Learned estimates of DFT results for possibly hypothetical materials (not simulated directly):

* orthorhombic CaSc$_2$O$_4$ (No. 62): ML-HSE06 electronic polarizability volume 10 Å³ per formula unit
* rhombohedral Sr$_3$HoScO$_6$ (No. 167): ML-r2SCAN mean phonon frequency 277 cm-1
* orthorhombic Mn$_9$Co$_4$GeBiO$_{27}$ (No. 55): ML-r2SCAN Debye velocity 4.7 km s⁻¹
* ScPtSb(110) with a Bi$_2$Se$_3$(0001) overlayer: ML-r²SCAN+rVV10 interface dipole potential step ΔV 0.7 eV
* monoclinic TiTeS (No. 11): ML-HSE06 estimated E$_g$ (with SOC) 0.0 eV
* tetragonal Sr$_3$Pd$_2$ (No. 139): ML-r2SCAN electronic density of states at the Fermi level N(E$_F$) 0.38 per eV per atom
* trigonal Gd$_2$O$_2$Te (No. 164): ML-r2SCAN m$_n$* parallel to the (001) plane 1.0 m_e
* amorphous PbWSiGeO$_x$ (Pb:W:Si:Ge = 54:22:18:6): ML-r²SCAN+rVV10 (remark: a learned potential made the glass) average cation coordination number 5.0